ML-HSE06 with spin–orbit coupling gives the GaSb/In0.75Al0.25As0.5625P0.4375 heterojunction on InP(001) (remark: this method failed a lab check) a conduction band offset ΔEc (positive if lower in GaSb) of -0.49 eV.

ML-hybrid DFT (HSE06) predicts that In2TlRb3O6 (C2/m) has an estimated band gap of 2.85 eV.